1. CdGeH₄Cl₂ (R-3m): ML-r²SCAN+rVV10 estimated bandgap 3.44 eV
2. MgZr₄InC₂ (P-6m2), neutral point defect V(C), C-rich: ML-DFT-r2SCAN defect formation enthalpy ΔH_f 3.32 eV
3. Ca5MgTe6 (C2/m), Al on Mg's site: ML-DFT-HSE06 (remark: further charges may be stable) (+/0) level relative to the valence band maximum 1.31 eV
4. amorphous hafnium bismuth oxide (Hf₀.₉₄Bi₀.₀₆O₁.₉₇): ML-r²SCAN+rVV10 (remark: a learned potential made the glass) density (d) 9.51 g cm⁻³